Within ML-r²SCAN with HSE06 band edges, Tl_{i} in Li4S3Tl2 (P2_1/m, no. 11) (growth conditions giving the lowest defect formation energy) (remark: further charges may be stable) is found to have a formation energy for E_F in the middle of the band gap of 1.41 eV.
Within ML-r²SCAN, a dilute Sn dopant in Hf (P6_3/mmc, no. 194) is found to have an enthalpy of dissolution of the solute from its elemental form of -0.83 eV.
Within ML-HSE, Pd7Se2Sn (I4/mmm, no. 139) is found to have an estimated bandgap of 0.00 eV.
Within ML-r²SCAN+rVV10 with HSE06 band edges, Cu(111) on KBr(110) (rock salt structure) is found to have a Schottky barrier height for electrons of 2.30 eV.
Within ML-r²SCAN, CoNTaTc (Im-3, no. 204) is found to have a Drude plasma energy ħΩ_p of 2.12 eV.
Within ML-r²SCAN+rVV10, BaTiO3(100) [P4mm] covered by NiAl(111) [Pm-3m] (remark: this method failed a lab check) is found to have an interfacial work of separation of 2.08 J/m².
Within ML-r²SCAN, the a-Al2O3–crystalline Nb3TaC4 interface (remark: a learned potential made the glass; this method failed a lab check) is found to have an effective metal work function of 3.97 eV.
Within an ML model of a learned potential, amorphous Ir64Ga36 oxide is found to have a specific mass of 4.99 g/cm^3.
Ba3Hf7O22Ti2Zn (C2/c, no. 15) was studied in ML-r²SCAN, where its enthalpy of formation equals -3.51 eV/atom.
spinel O4Sc2Zn was studied in ML-r²SCAN, quasi-harmonic to first order, where its average linear CTE at 300 K (r2SCAN) equals 7.3 ×10⁻⁶ K⁻¹.
Within ML-r²SCAN+rVV10 with HSE06 band edges, monolayer PdSe2 on PdTe2 (remark: this method failed a lab check) is found to have a Schottky barrier height for electrons of 1.00 eV.
Within ML-r²SCAN with HSE06's shift, amorphous hafnium aluminum tantalum oxide (Al/(Hf+Al+Ta) = 0.18, Ta/(Hf+Al+Ta) = 0.06) (remark: a learned potential made the glass; this method failed a lab check) is found to have an estimated Tauc gap energy E_T of 5.26 eV.
amorphous sodium zinc germanium oxide (Zn/(Na+Zn+Ge) = 0.42, Ge/(Na+Zn+Ge) = 0.07) was studied in ML-r²SCAN (remark: a learned potential made the glass), where its ε_s equals 9.9.
B24Ba3Y(112) (P4/mmm, no. 123) was studied in an ML model of the study of adsorption in HSE06+D4 (starting from r²SCAN's structures), where its H adsorption energy (HSE06+D4) equals -1.13 eV.
In2Y3 (R-3, no. 148) was studied in ML-GGA-PBEsol, where its room-temperature resistivity equals 151 micro-ohm cm.
Within ML-r²SCAN+rVV10 with HSE06 band edges, an Ag(001)/LiF(110) stack is found to have a Schottky barrier height for electrons of 5.96 eV.
Within ML-r²SCAN+rVV10, the Au(110)–1L-antimonene interface is found to have an unrelaxed interfacial cleavage energy of 1.13 J/m².
Within ML-HSE, the (110) surface of Al2CrO5 (C2/c) (from the bulk band edges) is found to have a VBM depth below vacuum of 7.90 eV.
Within ML-r²SCAN+rVV10, ordered GaSb0.75P0.25(221) (P-43m, no. 215) is found to have a surface energy of 0.81 J/m².
amorphous Sr43Y24Si23Ti10 oxide was studied in ML-r²SCAN (remark: a learned potential made the glass), where its formation energy E_f equals -3.34 eV/atom.
Within ML-r²SCAN+rVV10 with HSE06 band edges, the IrO2(100) [P4_2/mnm]/ZnO(10-10) [P6_3mc] interface (remark: this method failed a lab check) is found to have a Schottky barrier height for electrons of 0.66 eV.
AlIr4O14Sn3 (Cmc2_1, no. 36) was studied in ML-r²SCAN+rVV10, where its estimated bandgap equals 0.00 eV.
Within ML-DD-RSH-CAM, Sb on Sn's site in Ni2SnCN4 (P21) (remark: further charges may be stable) is found to have a (+/0) defect level above the top of the valence band of 1.74 eV.
KMoO7Re (Cmc2_1, no. 36) was studied in ML-r²SCAN+U, where its m_e* equals 4.7 m₀.
AsBiPSbSe4Y8 (P2/m, no. 10) was studied in ML-HSE, where its estimated bandgap equals 0.00 eV.
Within ML-HSE, N on Se's site in GdSeAt (Pmmn) (remark: further charges may be stable) is found to have a (0/-) defect level above the top of the valence band of 0.32 eV.
Within ML-r²SCAN+rVV10, CuPd(110) on LaOBr(001) (matlockite structure) (remark: this method failed a lab check) is found to have an interfacial work of separation of 0.58 J/m².
NaH(100) [Fm-3m] on top of SnO2(100) [P4_2/mnm], coincidence cell 2 was studied in ML-r²SCAN+rVV10 with HSE06 band edges, where its ΔE_v (NaH relative to SnO2) equals 2.73 eV.
Na2Te(110) [Fm-3m] on top of Ge(110) [Fd-3m], coincidence cell 2 was studied in ML-r²SCAN+rVV10 with HSE06 band edges, where its ΔE_v (Na2Te relative to Ge) equals -1.92 eV.
Within ML-r²SCAN, Mo3Os on ZnO(10-10) is found to have an interfacial energy σ of 1.74 J/m².
Within ML-r²SCAN on a learned potential's paths, migration of the Ba vacancy in BaO9Si3Ti (Imm2, no. 44) (ion charge: 2, path: the easiest) is found to have a diffusion energy barrier of 1.88 eV.
the amorphous SiO2/HfO2 interface with 3.6×10¹⁴ scandium atoms per cm² added as an oxide layer was studied in ML-r²SCAN (remark: a learned potential made the glass; this method failed a lab check; the HfO2 is largely crystalline), where its ΔVt equals -0.118 V.